Surrogate-model predictions

ZrSiO4 (space group I41/amd), complex of Hf on the Si site and a La atom occupying a Zr site; surrogate HSE06 (remark: shallow levels aren't counted); ε(0/-1) referenced to the valence band edge: 0.57 eV
ceria (CeO2) (space group Fm-3m), Zn_Ce-Li_i pair; estimated HSE06 (remark: shallow levels aren't counted); transition level above valence band (0/-1): 0.98 eV